Estimated by a model fitted to DFT

CoSi2(110) grown on CrO2(100) by ML-predicted r2SCAN+rVV10 -> work per unit area to separate the interface into two free surfaces 2.7 J/m²
PdAs2(111) grown on VNi3(112) by ML-predicted r2SCAN+rVV10 -> work per unit area to separate the interface into two free surfaces 3.2 J/m²
ThN(100) grown on Fe4N(110) by ML-predicted r2SCAN+rVV10 -> work per unit area to separate the interface into two free surfaces 3.2 J/m²
rock-salt NbN(100) grown on TaNi2(110) by ML-predicted r2SCAN+rVV10 -> work per unit area to separate the interface into two free surfaces 2.8 J/m²
Ca3GeO(121) grown on K2O(110) by ML-predicted r2SCAN+rVV10 -> work per unit area to separate the interface into two free surfaces 1 J/m²
PtSn2(110) grown on Mg2Si(110) by ML-predicted r2SCAN+rVV10 (remark: this method failed a lab check: work of separation) -> work per unit area to separate the interface into two free surfaces 1.8 J/m²
HoAs(100) grown on CaNb2O4(100) by ML-predicted r2SCAN+rVV10 (remark: this method failed a lab check: work of separation) -> work per unit area to separate the interface into two free surfaces 1.2 J/m²
HgIn(01-12) grown on trigonal SiO2(10-10) by ML-predicted r2SCAN+rVV10 (remark: this method failed a lab check: work of separation) -> work per unit area to separate the interface into two free surfaces 1.6 J/m²
Ti2O(10-10) grown on RbLuO2(0001) by ML-predicted r2SCAN+rVV10 (remark: this method failed a lab check: work of separation) -> work per unit area to separate the interface into two free surfaces 0.5 J/m²
Pd4S(001) grown on Nb(110) by ML-predicted r2SCAN+rVV10 -> work per unit area to separate the interface into two free surfaces 4.4 J/m²
MnPt(001) grown on FeP2(010) by ML-predicted r2SCAN+rVV10 (remark: this method failed a lab check: work of separation) -> work per unit area to separate the interface into two free surfaces 2.9 J/m²
Ti2GaN(10-10) grown on CuAu(101) by ML-predicted r2SCAN+rVV10 -> work per unit area to separate the interface into two free surfaces 2.2 J/m²
Nb(110) grown on PrPt2(110) by ML-predicted r2SCAN+rVV10 -> work per unit area to separate the interface into two free surfaces 3.8 J/m²
Be(0001) grown on NbTe4(100) by ML-predicted r2SCAN+rVV10 -> work per unit area to separate the interface into two free surfaces 0.6 J/m²
body-centered cubic W(110) grown on K3OI(100) by ML-predicted r2SCAN+rVV10 (remark: this method failed a lab check: work of separation) -> work per unit area to separate the interface into two free surfaces 1.6 J/m²
B6O(01-12) grown on CuBSe2(101) by ML-predicted r2SCAN+rVV10 -> work per unit area to separate the interface into two free surfaces 1.8 J/m²
Fm-3m YP(100) on P-62m TaN(11-20) by ML-predicted r2SCAN+rVV10 -> work per unit area to separate the interface into two free surfaces 1.2 J/m²
AlN(0001)A grown on CaMoO4(001) by ML-predicted r2SCAN+rVV10 -> work per unit area to separate the interface into two free surfaces 1.2 J/m²
SnF4(001) grown on LiF(100) by ML-predicted r2SCAN+rVV10 -> work per unit area to separate the interface into two free surfaces 0.1 J/m²
RbTmO2(10-14) grown on AlNbO4(110) by ML-predicted r2SCAN+rVV10 -> work per unit area to separate the interface into two free surfaces 1.3 J/m²
Ir(110) grown on Nb3Sn(111) by ML-predicted r2SCAN+rVV10 -> work per unit area to separate the interface into two free surfaces 6.2 J/m²
TaB2(0001) grown on Ir(100) by ML-predicted r2SCAN+rVV10 -> work per unit area to separate the interface into two free surfaces 7.3 J/m²
P213 RhSi(110) on I4/mcm Zr2Ni(110) by ML-predicted r2SCAN+rVV10 -> work per unit area to separate the interface into two free surfaces 4.2 J/m²
Pt(100) grown on Cs2Se3(110) by ML-predicted r2SCAN+rVV10 (remark: this method failed a lab check: work of separation) -> work per unit area to separate the interface into two free surfaces 1.4 J/m²